| Compound | Symmetry | Functional | Electronic permittivity |
|---|---|---|---|
| AlAsMgO₅ | C2/c, monoclinic | ML-DFT-HSE06 | 2.99 |
| Br₃Cl₂Ni₅O₂₅V₅ | P2₁/c, monoclinic | ML-DFT-HSE06 | 3.82 |